Q: What does ML-r²SCAN give for AgIO4 (I41/a)?
A: The Frohlich constant for electrons is 1.41.

Q: What does ML-r²SCAN give for BeAlSiAs3 (R-3c)?
A: The Frohlich constant for electrons is 0.143.

Task: estimate the ML-r²SCAN+rVV10 and r²SCAN result for LaInGa2SeS4 (P-1, no. 2).
Answer: Frohlich constant for electrons 2.12

Q: What does ML-r²SCAN give for Sc2AlAgTeO8 (P42nm)?
A: The Frohlich constant for electrons is 1.91.